Estimates, from a fitted model

Each compound, then its ML-estimated atomic volume [Å³ per atom]
AgH5O3HgClN | 11.8
NiO0.94F0.06 | 9.3
NaBSe4Cl4O12 | 17.9
(CH(OH2)2)2SnI6 | 19.4
K2AsGe(PO4)3 | 14.0
CdNiH4N4O10 | 11.1
La6Sn7Cu2 | 29
C8.85Ba0.15H8CuN4O | 10.8